Estimated by a model fitted to DFT

{"formula": "BAs", "sg": "F-43m", "case": "Au migration by the interstitial mechanism, zinc-blende, charge -1", "xc": "surrogate DFT-r2SCAN", "migration barrier [eV]": 1.42}
{"formula": "zinc sulphide (ZnS)", "sg": "F-43m", "case": "migration of the Hf interstitial, zinc-blende, q = 0", "xc": "ML-estimated DFT-r2SCAN", "migration barrier [eV]": 1.31}
{"formula": "SiC", "sg": "F-43m", "case": "Ti migration by the interstitial mechanism, 3C, charge 0", "xc": "ML-DFT-HSE06", "migration barrier [eV]": 2.52}
{"formula": "aluminum nitride (AlN)", "case": "migration of the C interstitial, q = +4", "xc": "surrogate DFT-r2SCAN", "migration barrier [eV]": 1.81}
{"formula": "YF3", "sg": "Pnma", "case": "Fe migration by the interstitial mechanism, orthorhombic, charge +2", "xc": "ML-predicted DFT-r2SCAN", "migration barrier [eV]": 1.54}
{"formula": "cobalt disilicide (CoSi2)", "sg": "Fm-3m", "case": "Pt–vacancy pair moving on the Si sublattice, fluorite-type", "xc": "ML-estimated DFT-r2SCAN", "migration barrier [eV]": 1.88}
{"formula": "gallium(III) phosphide (GaP)", "case": "C–vacancy pair moving on the P sublattice, q = 0", "xc": "surrogate DFT-HSE06", "migration barrier [eV]": 2.71}
{"formula": "MoS2", "sg": "P63/mmc", "case": "Sb migration by the interstitial mechanism, bulk 2H, charge +1", "xc": "surrogate DFT-r2SCAN", "migration barrier [eV]": 0.91}
{"formula": "copper(I) oxide (Cu2O)", "sg": "Pn-3m", "case": "migration of the Ru interstitial, cuprite, q = +1", "xc": "ML-predicted DFT-r2SCAN", "migration barrier [eV]": 0.68}
{"formula": "yttrium aluminum garnet (Y3Al5O12)", "sg": "Ia-3d", "case": "migration of the W interstitial, garnet, q = +3", "xc": "ML-estimated DFT-r2SCAN", "migration barrier [eV]": 1.56}
{"formula": "hafnia (HfO2)", "sg": "P2_1/c", "case": "Ba–vacancy pair moving on the Hf sublattice, monoclinic, q = -6", "xc": "surrogate DFT-HSE06", "migration barrier [eV]": 3.17}
{"formula": "zinc(II) oxide (ZnO)", "case": "migration of the Ar interstitial, q = 0", "xc": "ML-predicted DFT-r2SCAN", "migration barrier [eV]": 0.75}